Within ML-HSE, B14H12N13 in P-3 is found to have an estimated band gap of 3.77 eV.
Within ML-HSE, CsCr₃Se₃ in P6₃/m is found to have an estimated band gap of 1.78 eV.
Within ML-G0W0 with spin-orbit coupling, PtAs4F12 in P212121 is found to have an estimated band gap of 6.75 eV.
Sr6SbP3 in P21/m was studied in ML-G0W0 with spin-orbit coupling, where its estimated band gap equals 1.55 eV.
Rb₆MgO₄ in P6₃mc was studied in ML-GW (G0W0@r2SCAN), where its estimated band gap equals 3.50 eV.
Within ML-HSE, Ag2ZrF6 in P21/c is found to have an estimated band gap of 4.55 eV.
Within ML-GW (G0W0@HSE06), AgCu₃I₄ in Pmn2₁ is found to have an estimated band gap of 2.85 eV.
Pd2AgTe6 in C2/m was studied in ML-HSE, where its estimated band gap equals 0.00 eV.
Within ML-HSE, MgHgNb₄O₁₂ in Cmmm is found to have an estimated band gap of 2.95 eV.
Ca₂BrClH₂ in Cm was studied in ML-HSE, where its estimated band gap equals 4.87 eV.
Within ML-HSE, TlMg₇ScSn₇F₄₈ in P1 is found to have an estimated band gap of 6.01 eV.
Al₂MoO₆ in C2/c was studied in ML-HSE, where its estimated band gap equals 3.58 eV.